Estimated by a model fitted to DFT

| Compound | Theory | Remark | Work of separation [J/m²] |
|---|---|---|---|
| Fm-3m Au(111) on Fm-3m NiSi2(111) | ML-estimated r2SCAN+rVV10 | - | 2.24 |
| SrSnO3(001) with a perovskite CaSnO3(001) overlayer | ML-estimated r2SCAN+rVV10 | - | 3.25 |
| FeRh(110) with a Cu(110) overlayer | ML-estimated r2SCAN+rVV10 | - | 3.53 |
| Im-3m Ta(110) on R-3m CuInO2(01-12) | ML-estimated r2SCAN+rVV10 | this method failed a lab check: work of separation | 2.8 |
| TiB(001) with a Ta(110) overlayer | ML-estimated r2SCAN+rVV10 | - | 4.9 |
| CaTiO3(010) with an YSi(001) overlayer | ML-estimated r2SCAN+rVV10 | this method failed a lab check: work of separation | 1.85 |
| CaZrO3(010) with a La4Ti3O12(10-14) overlayer | ML-estimated r2SCAN+rVV10 | - | 1.62 |
| Fm-3m Yb(111) on R-3m MoB2(01-12) | ML-estimated r2SCAN+rVV10 | - | 2.61 |
| LaRhO3(001) with a LaScO3(001) overlayer | ML-estimated r2SCAN+rVV10 | - | 3.34 |
| PbS(100) with an AuSn4(010) overlayer | ML-estimated r2SCAN+rVV10 | this method failed a lab check: work of separation | 0.48 |
| P63/mmc PtSb(10-10) on Fm-3m PbS(100) | ML-estimated r2SCAN+rVV10 | this method failed a lab check: work of separation | 0.61 |
| Fm-3m PtIn2(111) on Im-3m Cs(110) | ML-estimated r2SCAN+rVV10 | - | 0.77 |
| PdSb2(111) with an Os(0001) overlayer | ML-estimated r2SCAN+rVV10 | - | 2.96 |
| TmN(100) with a Pt(111) overlayer | ML-estimated r2SCAN+rVV10 | this method failed a lab check: work of separation | 2.75 |
| Pr2O2S(0001) with a NiB(111) overlayer | ML-estimated r2SCAN+rVV10 | this method failed a lab check: work of separation | 1.22 |
| TmAu(111) with a Sc3InN(110) overlayer | ML-estimated r2SCAN+rVV10 | - | 2.47 |